These calculated values have been blurred a little, so none is exact.

Next is In replacing Hf paired with Ca replacing Hf (InHf–CaHf) in monoclinic HfO2 (remark: the host may rearrange around Ca_Hf–In_Hf(0); the host may rearrange around Ca_Hf(0)), where approximate HSE06 puts the binding energy Eb for neutral pair from neutral constituents (energy released on pairing) at about 0.9 eV.
For the binding energy Eb for neutral pair from neutral constituents (energy released on pairing) for an In vacancy paired with N replacing P (VIn–NP) in ZB InP (remark: N_P–v_In(0) can rearrange into a lower defect; the host may rearrange around N_P–v_In(0); N_P–v_In can rearrange into a lower defect; v_In(0) can rearrange into a lower defect; the host may rearrange around v_In(0); v_In can rearrange into a lower defect), the approximate HSE06 value is 0.1 eV.
With exchange and correlation described by approximate HSE06, the binding energy Eb for neutral pair from neutral constituents (energy released on pairing) for Sc replacing Ga paired with P replacing N (ScGa–PN) in wurtzite GaN (P6_3mc) is about -0.28 eV.
For reference, the approximate HSE06 binding energy Eb for neutral pair from neutral constituents (energy released on pairing) for a H interstitial defect paired with B replacing Be (H_i–B_Be) in wurtzite BeO (P6_3mc) is 4.5 eV.
Modelling Hf on Y's site next to Zr on Y's site in cubic Y2O3 (Ia-3) with approximate HSE06, one finds that the binding energy Eb for neutral pair from neutral constituents (energy released on pairing) is -0.14 eV.
For reference, the approximate HSE06 binding energy Eb for neutral pair from neutral constituents (energy released on pairing) for In replacing Sn paired with In replacing Sn (InSn–InSn) in rutile SnO2 is 0.12 eV.
As for a H interstitial defect paired with O replacing P (H_i–O_P) in zinc blende InP (remark: O_P–H_i(0) has rearranged away from the named sites), the binding energy Eb for neutral pair from neutral constituents (energy released on pairing) with approximate HSE06 comes out at about 1.70 eV.
Our approximate HSE06 estimate of the binding energy Eb for neutral pair from neutral constituents (energy released on pairing) for Si replacing As paired with antisite Ga on the As sublattice (SiAs–GaAs) in ZB GaAs is about 0.64 eV.
Approximate HSE06 predicts the binding energy Eb for neutral pair from neutral constituents (energy released on pairing) for a H interstitial defect paired with Mg replacing Zr (H_i–Mg_Zr) in monoclinic ZrO2 to be 3.9 eV.
According to approximate HSE06, the binding energy Eb for neutral pair from neutral constituents (energy released on pairing) for a Sn vacancy paired with Nb replacing Sn (VSn–NbSn) in rutile SnO2 (remark: the host may rearrange around Nb_Sn–v_Sn(0); Nb_Sn–v_Sn can rearrange into a lower defect; v_Sn(0) can rearrange into a lower defect; the host may rearrange around v_Sn(0); v_Sn can rearrange into a lower defect) equals 2.75 eV.
The approximate HSE06 value of the binding energy Eb for neutral pair from neutral constituents (energy released on pairing) for a H interstitial defect paired with N replacing O (H_i–N_O) in alpha-quartz GeO2 (P3_121) is about 4.6 eV.
Going by approximate HSE06, the binding energy Eb for neutral pair from neutral constituents (energy released on pairing) for an O vacancy paired with Zn replacing In (VO–ZnIn) in bixbyite In2O3 should be 3.1 eV.
Going by approximate HSE06, the binding energy Eb for neutral pair from neutral constituents (energy released on pairing) for F on O's site next to F on O's site in rutile TiO2 (P42/mnm) (remark: sensitive to the host's soft mode) should be about 0.0 eV.
